ML estimates for possibly hypothetical materials.

ScAgZn2 in Cmcm / ML-DFT (r2SCAN) / predicted bandgap energy: 0.00 eV
hexagonal Y5Co6H30Ir4 in P6/mmm / ML-DFT (r2SCAN) / predicted bandgap energy: 0.00 eV
orthorhombic BaCa5Mg6 in Cmmm / ML-OFR2 / predicted bandgap energy: 0.00 eV
tetragonal LaAu2GaIn4 in P4/nmm / ML-DFT (r2SCAN) / predicted bandgap energy: 0.00 eV
MnCoPdSn in F-43m / ML-DFT (r2SCAN) / predicted bandgap energy: 0.00 eV
AsF3 in Pna21 / ML-r2SCAN+rVV10 / predicted bandgap energy: 5.78 eV
ZnGaBO4 in R3 / ML-DFT (r2SCAN) / predicted bandgap energy: 3.74 eV
ZnIn2Ni13 in R-3 / ML-DFT (r2SCAN) / predicted bandgap energy: 0.00 eV
MnFeHfN3 in P3m1 / ML-TASK / predicted bandgap energy: 0.33 eV
monoclinic Y6BiSb5 in C2/m / ML-r2SCAN+rVV10 / predicted bandgap energy: 0.00 eV
orthorhombic YHfZn4Si2 in Amm2 / ML-DFT (r2SCAN) / predicted bandgap energy: 0.00 eV
triclinic Ca3LaMn2Ir2O12 in P1 / ML-r2SCAN+U / predicted bandgap energy: 0.00 eV